ML-DFT-r2SCAN gives RhGaCo4 (I41/amd) a cohesive energy of 4.61 eV/atom.
ML-DFT-r2SCAN predicts that Ti8Zn3In3Ga4 (R-3) has a cohesive energy of 3.64 eV/atom.
ML-DFT-r2SCAN gives GaIn₃Se₇ (C222₁) a cohesive energy of 3.07 eV/atom.
ML-DFT-r2SCAN predicts that Na2RhH5 (P4/nmm) has a cohesive energy of 2.79 eV/atom.
ML-r2SCAN+rVV10 gives As₄HfSr₂Y (P2/m) a cohesive energy of 4.79 eV/atom.
ML-DFT-r2SCAN predicts that B₂Ca₂MgO₆ (C2/m) has a cohesive energy of 6.24 eV/atom.
ML-DFT-r2SCAN gives BaCaGe₂Li₄N₆Sr (P1) a cohesive energy of 3.99 eV/atom.
ML-DFT-r2SCAN predicts that BiScZr (I4/mmm) has a cohesive energy of 4.59 eV/atom.
ML-DFT-r2SCAN gives BaNi2Cu2Au2HfSn2 (Immm) a cohesive energy of 4.23 eV/atom.
ML-r2SCAN+rVV10 predicts that Sn2TeSeS8 (P2/m) has a cohesive energy of 3.19 eV/atom.
ML-r2SCAN+rVV10 predicts that BeGeNa₂ (Cmcm) has a cohesive energy of 2.59 eV/atom.
ML-r2SCAN+rVV10 gives H₆Na₂S₆Sn (R3̄) a cohesive energy of 3.11 eV/atom.
ML-DFT-r2SCAN predicts that As₂CoSc₂ (P6₃/mmc) has a cohesive energy of 4.80 eV/atom.
ML-DFT-r2SCAN predicts that Sr3FeVReO9 (R3m) has a cohesive energy of 5.84 eV/atom.
ML-r2SCAN+rVV10 gives Ba₃H₃I₃N₄Ra₃ (Pmm2) a cohesive energy of 3.84 eV/atom.
ML-r2SCAN+rVV10 predicts that BiTe₂Y (R3̄m) has a cohesive energy of 3.94 eV/atom.
ML-DFT-r2SCAN gives Fe₄SnW (Imma) a cohesive energy of 4.81 eV/atom.
ML-DFT-r2SCAN gives Ba₉In₃MgZn₉ (Immm) a cohesive energy of 2.08 eV/atom.
ML-r2SCAN+rVV10 gives CuAlSnAs3 (I-43m) a cohesive energy of 3.58 eV/atom.
ML-DFT-r2SCAN gives CeMnGa (P4/nmm) a cohesive energy of 3.76 eV/atom.
ML-DFT-r2SCAN gives Ag₂GaV (P1̄) a cohesive energy of 3.29 eV/atom.
ML-DFT-r2SCAN gives BaCdGeMg₂ (P31m) a cohesive energy of 2.46 eV/atom.
ML-DFT-r2SCAN predicts that Mg₂O₈Zr₃ (C2/m) has a cohesive energy of 6.69 eV/atom.
ML-DFT-r2SCAN predicts that V12FeSiRu5Pt5 (P-3m1) has a cohesive energy of 5.69 eV/atom.